Neural-network predictions for known or invented materials (not simulated directly).

compound  symmetry  functional  bulk modulus [GPa]
gallium silver antimonide GaAg6Sb  P4/mmm  ML-r²SCAN  91
potassium bismuth nickel oxide K2BiNi3O8  P2_1/c  ML-r2SCAN+U  72
potassium copper sulfide KCu7S4  P1  ML-r²SCAN  50.7
ZrTi2Nb2Be intermetallic  P4mm  ML-r²SCAN  123
cobalt antimonide Co4Sb  C2/m  ML-r²SCAN  125
Al9Zn4In4Ga12Sb3  P4/mmm  ML-r²SCAN  60
calcium titanium fluoride CaTiF5  C2/c  ML-r2SCAN+U  79
Zr2Ni5Ge4C  P6_3/mmc  ML-PBEsol  180